Rough figures, taken from calculations and perturbed at random.

The approximate DFT (r2SCAN) functional places the interfacial segregation energy relative to bulk GaN for the AlN/GaN(0001) heterojunction with an interfacial Sb_N defect (0.71×10¹⁴/cm²) at 0.11 eV.
For migration of the Ga_{Al}–V_{Al} pair in zinc-blende AlAs (triply negative), the approximate DFT (r2SCAN) 3D migration barrier is 1.83 eV.
For I4/mmm WSi2(001) on F-43m VFeSb(110) (remark: this method failed a lab check: a barrier's change between two metals on one substrate), approximate r2SCAN+rVV10 with HSE06 band edges gives the hole barrier height as about 0.99 eV.
The predicted complex binding energy for N_{O}³⁺ + W_{Hf}²⁺ ⇌ (N_{O}–W_{Hf})⁵⁺ (positive = bound) for a pair made of W replacing Hf and N replacing O in HfZrO4 (#7, alloy in an ordered configuration) (remark: N_O–W_Hf(+5) may not be converged; a level of N_O–W_Hf may be missing), using approximate hybrid DFT (HSE06), is about -0.29 eV.
Property: complex binding energy for neutral pair from neutral constituents (positive = bound); system: a pair made of Si replacing Hf and Sc replacing Hf in monoclinic HfO2; approximate hybrid DFT (HSE06) value: about 0.72 eV.
Modelling a MgAl2Se4/mercuric iodide van der Waals heterostructure (remark: this method failed a lab check: barrier for holes) with approximate r2SCAN+rVV10 with HSE06 band edges, one finds that the VBM of HgI2 relative to MgAl2Se4 is about -1.2 eV.
The VBM of SnS2 relative to arsenene that approximate r2SCAN+rVV10 with HSE06 band edges assigns to an arsenene/tin disulfide van der Waals heterostructure (remark: this method failed a lab check: barrier for holes) is -1.6 eV.
The change in the band-edge discontinuities (Ge side minus Si side) obtained with approximate DFT (r2SCAN) for interstitial oxygen at the interface of germanium grown on (111)-oriented silicon (1.95×10¹⁴/cm²) is about -0.03 eV.
Within approximate r2SCAN+rVV10, the separation work for LaNi2(111) [Fd-3m]/nickel tungstate (010) [P2/c] (remark: this method failed a lab check: work of separation) comes to about 2.0 J/m².
Modelling migration of the Al interstitial in β-Ga2O3 (triply positive) with approximate hybrid DFT (HSE06), one finds that the migration barrier height along [0 0 1] is 0.99 eV.
The formation energy ΔE_f per vacancy that approximate DFT (r2SCAN) assigns to migration of the Co_{Nb}–V_{Nb} pair in bcc Nb is about 3.0 eV.
The short answer is that the approximate DFT (r2SCAN) Gibbs free energy of grain boundary segregation for Nb in hcp Co at 850 K is about -0.30 eV.
The predicted complex binding energy for neutral pair from neutral constituents (positive = bound) for In on Ge's site next to Si on Ge's site in diamond-cubic Ge (Fd-3m), using approximate hybrid DFT (HSE06), is about -0.17 eV.
Turning to a crystalline Hf3ZrC4 gate electrode on a-ZrO2 (remark: a learned potential made the glass), the approximate DFT (r2SCAN) work of adhesion W_ad for rigid separation amounts to 1.83 J/m².
Method: approximate hybrid DFT (HSE06); property: complex binding energy for neutral pair from neutral constituents (positive = bound); structure: a pair made of W replacing Hf and La replacing Hf in HfZrO4 (#7, alloy in an ordered configuration); value: 3.2 eV.
